{"compound": "Ir (111)/PdS2 monolayer contact", "method": "ML-r²SCAN+rVV10 with HSE06 band edges", "remark": "this method failed a lab check", "barrier height Φ_Bn [eV]": 0.75}
{"compound": "monolayer WSe2 on Rh(111)", "method": "ML-r²SCAN+rVV10 with HSE06 band edges", "remark": "this method failed a lab check", "barrier height Φ_Bn [eV]": 0.98}
{"compound": "Tl (0001)/MoS2 monolayer contact", "method": "ML-r²SCAN+rVV10 with HSE06 band edges", "remark": "this method failed a lab check", "barrier height Φ_Bn [eV]": 0.22}
{"compound": "PtTe/ZrNCl monolayer contact", "method": "ML-r²SCAN+rVV10 with HSE06 band edges", "remark": "this method failed a lab check", "barrier height Φ_Bn [eV]": 0.29}
{"compound": "monolayer MoSSe (Se side down) on Ru(10-11)", "method": "ML-r²SCAN+rVV10 with HSE06 band edges", "remark": "this method failed a lab check", "barrier height Φ_Bn [eV]": 0.98}
{"compound": "1T-TaS2/ZrSe3 monolayer contact", "method": "ML-r²SCAN+rVV10 with HSE06 band edges", "remark": "this method failed a lab check", "barrier height Φ_Bn [eV]": 0.64}
{"compound": "monolayer BiOBr on graphite", "method": "ML-r²SCAN+rVV10 with HSE06 band edges", "remark": "this method failed a lab check", "barrier height Φ_Bn [eV]": -0.17}
{"compound": "monolayer MoTe2 on VSe2", "method": "ML-r²SCAN+rVV10 with HSE06 band edges", "remark": "this method failed a lab check", "barrier height Φ_Bn [eV]": 1.18}
{"compound": "CuZn (110)/Bi2Se3 monolayer contact", "method": "ML-r²SCAN+rVV10 with HSE06 band edges", "remark": "this method failed a lab check", "barrier height Φ_Bn [eV]": -0.81}
{"compound": "Rh (100)/MoSe2 monolayer contact", "method": "ML-r²SCAN+rVV10 with HSE06 band edges", "remark": "this method failed a lab check", "barrier height Φ_Bn [eV]": 0.90}
{"compound": "NiSi2 (111)/α-In2Se3 monolayer (octahedral In down) contact", "method": "ML-r²SCAN+rVV10 with HSE06 band edges", "remark": "this method failed a lab check", "barrier height Φ_Bn [eV]": -0.44}
{"compound": "monolayer BiOCl on ZrC(100)", "method": "ML-r²SCAN+rVV10 with HSE06 band edges", "remark": "this method failed a lab check", "barrier height Φ_Bn [eV]": -0.35}